Estimated by a model fitted to DFT

manganese bismuth (10-10) [P6$_{3}$/mmc] on top of indium(101) [I4/mmm] was studied in estimated r2SCAN+rVV10, where its work of separation per unit area equals 0.96 J/m².
AuZn(111) [Pm-3m] on top of niobium(110) [Im-3m] was studied in estimated r2SCAN+rVV10, where its work of separation per unit area equals 3.42 J/m².
sodium(100) [Im-3m] on top of antimony selenide (101) [Pnma] was studied in estimated r2SCAN+rVV10 (remark: this method failed a lab check: work of separation), where its work of separation per unit area equals 0.91 J/m².
magnesium tetraboride (101) [Pnma] on top of RbTbSe$_{2}$(10-14) [R-3m] was studied in estimated r2SCAN+rVV10, where its work of separation per unit area equals 1.37 J/m².
Within estimated r2SCAN+rVV10, Ti$_{2}$GaN(0001) [P6$_{3}$/mmc] on top of tantalum dioxide (110) [P4$_{2}$/mnm] is found to have a work of separation per unit area of 3.66 J/m².
erbium arsenide (100) [Fm-3m] on top of molybdenum monocarbide (10-10) [P-6m2] was studied in estimated r2SCAN+rVV10, where its work of separation per unit area equals 2.32 J/m².
Within estimated r2SCAN+rVV10, VNi$_{3}$(001) [I4/mmm] on top of Nb$_{3}$B$_{2}$(111) [P4/mbm] is found to have a work of separation per unit area of 5.22 J/m².
Within estimated r2SCAN+rVV10, Ru$_{5}$Si$_{3}$(010) [Pbam] on top of Ni$_{3}$Sn$_{4}$(100) [C2/m] is found to have a work of separation per unit area of 3.66 J/m².